However they are worded, all statements below give machine-learned estimates of the named method's results, not calculations or measurements. Some random noise has been added.

We consider Si containing an interstitial Cu atom attached to the Ga4V cluster (remark: all defects neutral), for which the ML-HSE06 interstitial trapping energy is about 2.20 eV.
The ML-r2SCAN data give the work of separation (relaxed separated slabs minus the joined interface, per unit area, with the impurity on its preferred side) for Ce(111) deposited over 13.6 atoms of O per square nanometre on ZrC(001) (rock salt structure) (remark: not checked against measurements) as 1.16 J/m2.
With ML-HSE06, the defect-defect binding energy for the first-neighbour pair formed by an extra Al atom between lattice sites and a single Zn atom replacing Ca in CaF2 (Fm-3m) (remark: all defects neutral) is 2.9 eV.
For Bi substituting for O and Cl on the O sublattice in adjacent positions in the rutile GeO2 lattice, the neutral-state binding energy expected from ML-HSE06 is about 0.84 eV.
When Al3Sc(111) on rock salt-type TaN(001) with Mg at a dose of 2.8e14 cm^-2 where the two meet (remark: this method has passed no lab check, and failed one on pairs that react) is treated with ML-r2SCAN+rVV10, the relaxed separation work is 1.2 J/m2.
Note on the interface between In(101) and MoB2(10-14) (rhombohedral MoB2 structure) containing a sheet density of 5.3e14 H atoms per cm² (remark: not checked against measurements): relaxed interfacial work of separation with ML-r2SCAN is 0.83 J/m².
ML-HSE06 predicts the binding energy (neutral pair relative to its separate neutral parts, positive if bound) for Ru at a site normally held by La and Sb occupying one La site side by side in hexagonal La2O3 to be 0.4 eV.
System: silicon containing one B atom in an interstitial position and a single Sr atom replacing Si as nearest neighbours; functional: ML-HSE06; neutral binding energy (referenced to the two isolated neutral defects, positive if pairing is favoured): about 3.23 eV.
The ML-r2SCAN+rVV10 result for the relaxed film-substrate work of separation of the TiAl(101)/Hf-ended SrHfO3(101) (orthorhombic perovskite structure) stack with S impurities at 1.3e15 cm⁻² between the layers (remark: this method failed a lab check: a work of adhesion's change between two substrates) is 0.61 J/m2.
For Cl at an interstitial site at an interface site in the YGe/Ge(001) stack (remark: an idealized interface), the minimum segregation energy (interface minus semiconductor interior, at the most favourable site) at the ML-r2SCAN level of theory is -3.17 eV.
The relaxed separation work for the Tl(0001)/TaSi2(10-11) (C40 structure) junction incorporating a sheet density of 1.3e15 Mg atoms per cm² (remark: not checked against measurements), according to ML-r2SCAN, is 1.0 J/m2.
The predicted interstitial trapping energy (energy before capture minus energy after, neutral charge states throughout) for silicon containing the Hf interstitial attached to a vacancy decorated with two P on adjacent substitutional sites, using ML-HSE06, is about 3.2 eV.
